Machine-learning estimates, not calculations

Ag (110) (Fm-3m) on Na (100) (Im-3m) was studied in ML-predicted r²SCAN+rVV10, where its work of separation equals 1.32 J/m². I41/amd Mo2N(100) on P63mc ZnS(0001)B was studied in ML-predicted r²SCAN+rVV10 (remark: this method failed a lab check: work of separation), where its work of separation equals 1.31 J/m². Co (0001) deposited on TaSi2 (11−21) was studied in ML-predicted r²SCAN+rVV10 (remark: this method has passed no lab check, and failed one on pairs that react), where its work of separation equals 4.22 J/m². P21/m HfTe3(001) on P-42m AgIn5Se8(001) was studied in ML-predicted r²SCAN+rVV10 (remark: this method failed a lab check: work of separation), where its work of separation equals 0.29 J/m². NbSb2 (10-1) (C2/m) on Au (100) (Fm-3m) was studied in ML-predicted r²SCAN+rVV10, where its work of separation equals 1.55 J/m². PtTe2 (0001) (P-3m1) on CdAs2O6 (10-10) (P-31m) was studied in ML-predicted r²SCAN+rVV10 (remark: this method failed a lab check: work of separation), where its work of separation equals 0.6 J/m². HfMo2 (110) (Fd-3m) on Mo3B2 (110) (P4/mbm) was studied in ML-predicted r²SCAN+rVV10, where its work of separation equals 5.84 J/m². Within ML-predicted r²SCAN+rVV10, CdGeAs2 (110) (I-42d) on PbTiO3 (100) (P4mm) is found to have a work of separation of 0.67 J/m². Within ML-predicted r²SCAN+rVV10, LaRu2 (100) (Fd-3m) on PaAs2 (001) (P4/nmm) is found to have a work of separation of 3.16 J/m². ZrGeO4 (001) (I41/a) on BaHI (001) (P4/nmm) was studied in ML-predicted r²SCAN+rVV10, where its work of separation equals 0.32 J/m². Within ML-predicted r²SCAN+rVV10, R-3m Sb(0001) on P42/mnm IrO2(110) is found to have a work of separation of 1.24 J/m². Ta (110) deposited on rutile-type TiO2 (101) was studied in ML-predicted r²SCAN+rVV10 (remark: this method failed a lab check: a work of adhesion's change between two substrates), where its work of separation equals 2.84 J/m².